## KNdAgCS4 in C2
ML-HSE results
electronic permittivity: 4.91

## (101)-oriented PdInTe4 surface in C2/m
ML-r2SCAN+rVV10 results
work function: 4.95 eV

## (210)-oriented B2Si2O7 surface in Pnma, from the bulk band edges
ML-HSE results
ionization potential: 9.53 eV

## CaSi on top of AlGaN2(0001)
ML-r2SCAN with HSE06 band edges results
remark: this method failed a lab check
electron barrier: 0.68 eV

## Al2Rh6B in P21/m
ML-r²SCAN results
mean linear thermal expansion at 300 K: 8.6 ppm/K

## Ta(110) on TiO2-ended BaTiO3(001) (cubic perovskite structure)
ML-r2SCAN+rVV10 with HSE06 band edges results
electron barrier: -0.04 eV

## Al33Sb8Se59 glass
ML-r2SCAN+D3 results
remark: a learned potential made the glass
predicted gap without tail states: 2.17 eV

## ScTaO4 (scandium tantalate) in P2/c, Sc interstitial (Sc_i)
ML-HSE results
remark: further charges may be stable
transition level above valence band (0/-1): 5.21 eV

## SnTi2N4 in Cmcm, (112) surface
ML-r²SCAN results
surface energy: 1.33 J/m2

## TlMg2OsO6 in Cc
ML-r2SCAN+U and HSE06 results
static dielectric constant: 18.5

## 28.2La2O3–39.7SiO2–32.1HfO2 glass (mol%)
ML-r²SCAN results
remark: a learned potential made the glass
static dielectric constant: 16.3

## glassy Co61P14Ge12Zr13
ML-r²SCAN results
remark: a learned potential made the glass
density: 7.92 g/cm³